Every entry in this file is a machine-learned estimate of what the listed functional would return, not a calculated or measured result. Some random noise has been added.

The surrogate DFT (r2SCAN) number for the bulk-to-interface segregation energy of C at an interstitial site at the boundary between SiGe(110) and a film of VGe2 (remark: an idealized interface) is -2.8 eV.
For substitutional B on the Ge site placed at the Ni3Ge (Cu3Au type)-on-Ge(110) interface (remark: an idealized interface), we find the surrogate DFT (r2SCAN) segregation energy (energy change on moving the dopant from inside the semiconductor to its most stable interface site) to be -0.4 eV.
Note that the surrogate DFT (r2SCAN) segregation energy (negative when the best interface site is more stable than a site inside the semiconductor) for an interstitial Mo atom at the Ge(001) face beneath a layer of Tl (hcp) (remark: an idealized interface) is about -1.4 eV.
Here the segregation energy (energy change on moving the dopant from inside the semiconductor to its most stable interface site) for the ZrC (rock salt)/Ge(110) interface with substitutional Zn (remark: an idealized interface) is given by surrogate DFT (r2SCAN) as -1.4 eV.
In the case of an interstitial Sc atom where TiAl2 (relaxed from COD 1528043) meets Ge(001) (remark: an idealized interface), the segregation energy (energy change on moving the dopant from inside the semiconductor to its most stable interface site) from surrogate DFT (r2SCAN) is -2.0 eV.
Within surrogate DFT (r2SCAN), the segregation energy per atom (most stable interface position minus a position inside the semiconductor) for a-Zr0.8Sc0.2O1.9 on Ge(001) with substitutional As on the Ge site at the interface (remark: an idealized interface; a learned potential made the glass) comes to -0.57 eV.
Based on surrogate DFT (r2SCAN), the interface segregation energy (referenced to the dopant inside the semiconductor, negative if the best interface site attracts it) for an interface between PtGa2 and Ge(111) containing a substitutional Zn atom (remark: an idealized interface) is estimated at -0.8 eV.
In the surrogate DFT (r2SCAN) description of WSi2 on SiGe(110) with a single Ru interstitial at the interface (remark: an idealized interface), the interfacial dopant segregation energy is -1.7 eV.
